| Formula | Space group | Functional | Result |
|---|---|---|---|
| CsAg3F6 | P1 | ML-r2SCAN | hole mass 3.21 m_e |
| RbSbSe2 | P3 | ML-r2SCAN | hole mass 2.44 m_e |
| Zr2TiZn2Te2O14 | P2_1/m | ML-r2SCAN | hole mass 3.6 m_e |
| RaHgAs2O7 | P2_1 | ML-r2SCAN | hole mass 3.7 m_e |
| Ba2GeP2N6 | P1 | ML-r2SCAN+rVV10 | hole mass 1.59 m_e |
| RbNaTcCl6 | P-31c | ML-r2SCAN+rVV10 | hole mass 15.5 m_e |
| CaBi2Se4 | Imma | ML-HSE06 with spin-orbit coupling where it matters, averaged at 300 K, over all directions | mean hole mass in HSE06 0.45 mₑ |
| CdSnMo2O6 | R3 | ML-r2SCAN+U | hole mass 5.2 m_e |
| Rb6U3PaTi2As12 | P1 | ML-r2SCAN+rVV10 | hole mass 3.8 m_e |
| Na6AsP2Au3O12 | Cc | ML-r2SCAN | hole mass 4.0 m_e |
| C5H11ClNp4Co | P21 | ML-r2SCAN+rVV10 | hole mass 17.5 m_e |
| BaRaSr2Si2Br4N4 | P-1 | ML-r2SCAN | hole mass 5.4 m_e |